Machine-learning estimates, not calculations

formula  functional  remark  work of separation [J/m²]
P63/mmc Ti2AlN(0001) on Pca21 ZrO2(100)  surrogate r2SCAN+rVV10  this method failed a lab check: work of separation  3.2